Hf₂TiC₂ in C2/m, monoclinic by ML-r²SCAN → colour CIELAB (L*) 70.8
HfSn₂Ge₂IrPt in Pmc2₁, orthorhombic by ML-r²SCAN → colour CIELAB (L*) 78.1
ScRhGe in I4/mmm, tetragonal by ML-r²SCAN → colour CIELAB (L*) 74.8
ScFeCu₃Ni in C2/m, monoclinic by ML-r²SCAN → colour CIELAB (L*) 80.4
Pd₅AlMg in P4/mmm, tetragonal by ML-r²SCAN → colour CIELAB (L*) 80.8
W₄RuFe₂Zn in R3̄m, rhombohedral by ML-r²SCAN → colour CIELAB (L*) 80.6
Ca₃MgIn₁₉Si₂Rh₇ in P1, triclinic by ML-r²SCAN → colour CIELAB (L*) 80.5
HfAu₄In in C2/m, monoclinic by ML-r²SCAN → colour CIELAB (L*) 80.1